Machine-learning estimates, not calculations

Compound & Theory & Remark & Work of separation [J/m²] \\
\hline
YB4(100)/ScB2(0001) interface & estimated r2SCAN+rVV10 & - & 3.32 \\
NdRhO3(100)/ScPtSb(110) interface & estimated r2SCAN+rVV10 & - & 2.61 \\
BaSe(100)/Mg2NF(001) interface & estimated r2SCAN+rVV10 & - & 0.56 \\
RbTbSe2(0001)/BiPO4(10-10) interface & estimated r2SCAN+rVV10 & - & 0.4 \\
BaCu2Se2(100)/BeS(110) interface & estimated r2SCAN+rVV10 & - & 0.54 \\
YCo5(0001)/Al(100) interface & estimated r2SCAN+rVV10 & - & 4.25 \\
ZrC(100)/MgSiAs2(110) interface & estimated r2SCAN+rVV10 & this method failed a lab check: work of separation & 1.53 \\
La2BiO2(103)/Hf(0001) interface & estimated r2SCAN+rVV10 & - & 2.26 \\
Pnma Nb2C(100) on I41/amd GdVO4(110) & estimated r2SCAN+rVV10 & this method failed a lab check: work of separation & 2.15 \\
P42/mnm CrO2(110) on Fm-3m Co2MnSi(111) & estimated r2SCAN+rVV10 & - & 2.79 \\
ScRh3(110)/Mo5Si3(110) interface & estimated r2SCAN+rVV10 & - & 4.66 \\
NbGa3(101)/BeS(110) interface & estimated r2SCAN+rVV10 & this method failed a lab check: work of separation & 1.12 \\
Im-3m Mo(100) on P21/m Ir4Si5(10-1) & estimated r2SCAN+rVV10 & - & 4.15 \\
MgV2O6(001)/HfS2(0001) interface & estimated r2SCAN+rVV10 & - & 0.26 \\
Nb3Si(110)/V2AlC(0001) interface & estimated r2SCAN+rVV10 & - & 5.13 \\
YTaO4(010)/KI(110) interface & estimated r2SCAN+rVV10 & - & 0.32 \\
Pm-3m KMgF3(110) on F-43m GaP(110) & estimated r2SCAN+rVV10 & - & 0.85 \\
Rh(111) deposited on Al-terminated Ti2AlC(0001) & estimated r2SCAN+rVV10 & this method has passed no lab check, and failed one on pairs that react & 5.03 \\
BaNbO3(110)/rhombohedral Al2O3(0001) interface & estimated r2SCAN+rVV10 & this method failed a lab check: work of separation & 1.91 \\
Nb3Al2C(110)/BeTe(110) interface & estimated r2SCAN+rVV10 & this method failed a lab check: work of separation & 1.55 \\
TiAl(101) deposited on ε-TaN-structured TaN(11−20) & estimated r2SCAN+rVV10 & this method has passed no lab check, and failed one on pairs that react & 3.06 \\
ZnAl2S4(100)/SiO2(001) (I-42d) interface & estimated r2SCAN+rVV10 & - & 2.32 \\
Fd-3m Ca2Ta2O7(110) on Fddd Sc2S3(001) & estimated r2SCAN+rVV10 & - & 0.8 \\
TaB(001)/Bi(0001) interface & estimated r2SCAN+rVV10 & - & 1.64 \\